ML estimates

- CdMnHCl2 (#2): ML-DFT (r2SCAN) average electron effective mass 0.89 m_e